Estimates, from a fitted model

# ML-estimated energy gap [electron volts]; ML-estimated melting temperature [K]; ML-estimated bulk modulus [GPa]; ML-estimated highest Raman-active frequency [cm⁻¹]; ML-estimated volume per atom [Å³]
BaTi0.9Zr0.1Se3 is 0.18, 1470, 49.7, 293, 26
BaFePRb0.32O3.68F2 is 3.26, 1265, 63, 1104, 14.1
calcium trisulfide is 2.41, 1017, 41.8, 497, 21
Na1.4Cs0.6Ge2CdS6 is 2.82, 946, 24.1, 452, 25
SiTbSe3 is 1.92, 1444, 47.1, 482, 25
NaSmCu2S6 is 1.35, 1047, 52, 412, 19.9
copper diiodide is 1.48, 649, 17.6, 184, 32
Rb2KI3 is 5.68, 845, 11.4, 99.4, 48
In0.15Ga0.85N is 2.77, 2006, 181, 720, 12.0
Ba3Ce2(PS4)4 is 2.86, 1339, 34.6, 590, 25
H3SOCl3 is 3.82, 281, 9.5, 2344, 16.9
P0.9As0.1O2 is 5.84, 725, 30.3, 1357, 13.3
Sc2ZnSe0.5S3.5 is 1.95, 1699, 82, 375, 21
rhombohedral LaTlS2 (R-3m) is 2.48, 1511, 40.3, 237, 29
BaAl0.9Cr0.1BO3F2 is 4.23, 1441, 74, 1346, 12.3
Sr2SmTaO6 is 4.44, 2703, 140, 780, 14.5